Surrogate-model predictions

When Ag_i in the 0 charge state in ZrO2 (P42/nmc) (tetragonal) is calculated with ML-r2SCAN, the kinetic barrier to long-range diffusion is 1.34 eV. We ran ML-predicted r2SCAN on Fe on the Sc site paired with a Sc vacancy in charge state -3 in bixbyite Sc2O3 and found that its energy barrier for diffusion (excluding formation) is 2.33 eV. We ran ML-estimated HSE06 on interstitially diffusing N [-1] in HfO2 (P21/c) (monoclinic) and found that its activation energy for migration is 2.1 eV. We ran ML-HSE06 on Co in interstitial configuration in the +1 charge state in GeO2 (α-quartz) and found that its activation energy for migration is 0.28 eV. We ran ML-HSE06 on C_i carrying total charge -2 in zircon, ZrSiO4 and found that its migration barrier is 1.33 eV. When interstitial zirconium diffusion in SnO (P4/nmm) (tetragonal, charge +4) is calculated with ML-estimated r2SCAN, the migration energy is 1.36 eV. When Sn on interstitial sites in charge state +4 in CaF2 (Fm-3m) (fluorite-type) is calculated with ML-estimated r2SCAN, the diffusion barrier is 2.8 eV. When Ge on the Mg site paired with a Mg vacancy with charge 0 in MgO (rock-salt) is calculated with surrogate HSE06, the migration barrier is 2.47 eV. When interstitial W diffusion in MoS2 (P63/mmc) (bulk 2H, charge +2) is calculated with surrogate HSE06, the migration enthalpy is 1.32 eV. When Mo(i) with charge +3 in Ga2O3 (β-phase) is calculated with estimated r2SCAN, the migration barrier is 1.46 eV. When the +2 state of interstitial Sn atoms in CdTe (F-43m) (zinc-blende) is calculated with ML-predicted r2SCAN, the migration barrier is 0.89 eV. We ran estimated HSE06 on the -1 state of H_i in GaN (P63mc) (wurtzite) and found that its hopping barrier for long-range diffusion is 1.69 eV.